These calculated values have been blurred a little, so none is exact

We ran approximate hybrid DFT (HSE06) on the C–Cu complex (C_Si–Cuᵢ) in α-quartz silica (P3₂21, trigonal) (remark: C_Si–Cu_i(-2) can rearrange into a lower defect; the host may rearrange around C_Si–Cu_i(-2); some electrons of C_Si–Cu_i(-2) may be the host's own; C_Si–Cu_i(-3) can rearrange into a lower defect; the host may rearrange around C_Si–Cu_i(-3); some electrons of C_Si–Cu_i(-3) may be the host's own; C_Si–Cu_i(-3) may not be converged; C_Si–Cu_i can rearrange into a lower defect) and found that its (2-/3-) charge transition level above the VBM is 7.65 eV.
When the Mg–Ti complex (MgSi–TiSi) in β-silicon nitride (P6₃/m, hexagonal) is calculated with approximate hybrid DFT (HSE06) (remark: the host may rearrange around Mg_Si–Ti_Si(+1)), the (+/0) charge transition level above the VBM is 0.18 eV.
We ran approximate hybrid DFT (HSE06) on the Al–vacancy complex (AlZn–VO) in monoclinic IGZO (P2/m, monoclinic) (long-range-ordered alloy) and found that its (3+/+) charge transition level above the VBM is 2.7 eV.
We ran approximate hybrid DFT (HSE06) on the Se–O complex (Se_Si–Oᵢ) in silicon and found that its (2+/+) charge transition level above the VBM is 0.93 eV.